Estimates from a network trained on simulations for materials that may not exist:

We ran ML-r2SCAN+rVV10 on amorphous La42Se37S21 (remark: a learned potential made the glass) and found that its volumetric mass density is 5.62 g/cm^3.

When a (110)-oriented surface of orthorhombic Pt₃Pd₄Cr [No. 71] is calculated with ML-RPBE, the RPBE adsorption energy of H is -0.42 eV.

When a (001)-oriented surface of triclinic AlNdSrGeO₆ [No. 2] (from the bulk band edges) is calculated with ML-r2SCAN meta-GGA (remark: 4f levels left out), the IP is 5.75 eV.

We ran ML-r2SCAN+rVV10 on cubic AuNi₆AlSc [No. 225] and found that its rigidity modulus is 80 GPa.

We ran ML-r2SCAN+rVV10 on trigonal Pb₂Rb₂AsSb [No. 156] and found that its me* is 0.29 m_0.

We ran an ML model of the study of adsorption in HSE06 (starting from r2SCAN+rVV10's structures) on the (001) surface of MnGaAl14 [I4/mmm] and found that its adsorption energy E_ads of S at the HSE06 level is -1.39 eV.

When Cu_{Ge} in cubic germanium [No. 227] is calculated with ML-r2SCAN with HSE06 band edges (remark: further charges may be stable), the (0/-) defect level above the top of the valence band is 0.04 eV.

When CrCoAlB2 [Amm2] is calculated with ML-r2SCAN meta-GGA, the ωp is 2.36 eV.

We ran ML-r2SCAN meta-GGA on rhombohedral BaPt₂₄Au₆Ho [No. 160] and found that its formation enthalpy is -0.23 eV/atom.

When In–Si–Nb–Hf–O glass (26.8 at.% In, 6 at.% Si, 3.4 at.% Nb, 1.1 at.% Hf and 62.8 at.% O) is calculated with ML-r2SCAN+rVV10 (remark: a learned potential made the glass), the Young's modulus is 99 GPa.

When orthorhombic GeSe(100) with an orthorhombic ZnGeN₂(100) overlayer is calculated with ML-r2SCAN+rVV10 with HSE06 band edges, the VBM of ZnGeN₂ relative to GeSe is -1.37 eV.

When monoclinic Ba₁₈H₁₅Sb₃O [No. 4] is calculated with ML-r2SCAN+rVV10, the effective hole mass is 2.56 m_0.